Machine-learning estimates, not calculations

anatase titanium dioxide (I4<sub>1</sub>/amd), Ru<sub>i</sub> diffusion, charge state +3 by ML-DFT-r2SCAN => migration barrier 1.39 eV
monoclinic hafnium oxide (P2<sub>1</sub>/c), iron–manganese complex (Fe<sub>i</sub>–Mn<sub>i</sub>) by surrogate DFT-HSE06 (remark: shallow levels aren't counted) => (-1/-2) double acceptor level above the valence band 5.58 eV
cuprite Cu₂O, boron substituting for copper adjacent to iron substituting for copper by ML-estimated DFT-HSE06 => binding energy (energy released on pairing) for B<sub>Cu</sub><sup>•</sup> + Fe<sub>Cu</sub><sup>•</sup> -> (B<sub>Cu</sub>–Fe<sub>Cu</sub>)<sup>••</sup> -0.19 eV
wurtzite BeO (P63mc), S on O's site next to Sc on Be's site by estimated DFT-HSE06 => binding energy (energy released on pairing) for E<sub>F</sub> = E<sub>v</sub> + E<sub>g</sub>/2 0.28 eV
monoclinic zirconia (P2<sub>1</sub>/c), lanthanum–chlorine complex (La<sub>Zr</sub>–Cl<sub>i</sub>) by ML-DFT-HSE06 => binding energy (energy released on pairing) for La<sub>Zr</sub><sup>×</sup> + Cl<sub>i</sub><sup>•</sup> -> (La<sub>Zr</sub>–Cl<sub>i</sub>)<sup>•</sup> 0.95 eV
bixbyite indium oxide (Ia-3), vacancy-mediated phosphorus diffusion on the oxygen sublattice, charge state -1 by ML-DFT-r2SCAN => migration barrier 2.79 eV
HfSiO4 (I41/amd), Cd on Si's site next to Mg on Hf's site by ML-DFT-HSE06 => binding energy (energy released on pairing) for Cd<sub>Si</sub><sup>×</sup> + Mg<sub>Hf</sub>′ -> (Cd<sub>Si</sub>–Mg<sub>Hf</sub>)′ 1.21 eV
β-silicon nitride, iodine–strontium complex (I<sub>N</sub>–Sr<sub>Si</sub>) by ML-DFT-HSE06 => binding energy (energy released on pairing) for I<sub>N</sub><sup>••</sup> + Sr<sub>Si</sub>′′ -> (I<sub>N</sub>–Sr<sub>Si</sub>)<sup>×</sup> 3.3 eV
ZB gallium arsenide, aluminum–chlorine complex (Al<sub>Ga</sub>–Cl<sub>As</sub>) by estimated DFT-HSE06 => binding energy (energy released on pairing) for n-type limit, E<sub>F</sub> = E<sub>c</sub> 0.36 eV
2H-tungsten diselenide, carbon–nickel complex (C<sub>W</sub>–Ni<sub>i</sub>) by ML-predicted DFT-HSE06 => binding energy (energy released on pairing) for C<sub>W</sub>′′ + Ni<sub>i</sub><sup>×</sup> -> (C<sub>W</sub>–Ni<sub>i</sub>)′′ 0.78 eV
2H-aluminum nitride, scandium–iron complex (Sc<sub>Al</sub>–Fe<sub>i</sub>) by ML-predicted DFT-HSE06 => binding energy (energy released on pairing) for neutral pair from neutral constituents 0.44 eV
A-lanthanum oxide, arsenic–titanium complex (As<sub>O</sub>–Ti<sub>La</sub>) by ML-predicted DFT-HSE06 => binding energy (energy released on pairing) for As<sub>O</sub>′ + Ti<sub>La</sub>′ -> (As<sub>O</sub>–Ti<sub>La</sub>)′′ 0.79 eV
zinc-blende CdTe (F-43m), Al on Cd's site next to B on Cd's site by ML-predicted DFT-HSE06 => binding energy (energy released on pairing) for neutral pair from neutral constituents -0.2 eV
diamond cubic Si (Fd-3m), S on Si's site next to interstitial Cr by ML-estimated DFT-HSE06 => binding energy (energy released on pairing) for n-type limit, E<sub>F</sub> = E<sub>c</sub> 1.4 eV
beta-gallium oxide (C2/m), carbon–tantalum complex (C<sub>O</sub>–Ta<sub>Ga</sub>) by surrogate DFT-HSE06 => binding energy (energy released on pairing) for C<sub>O</sub>′ + Ta<sub>Ga</sub><sup>•</sup> -> (C<sub>O</sub>–Ta<sub>Ga</sub>)<sup>×</sup> 1.79 eV
zinc blende boron nitride (F-43m), Nb<sub>i</sub> diffusion, charge state +2 by estimated DFT-HSE06 => migration barrier 2 eV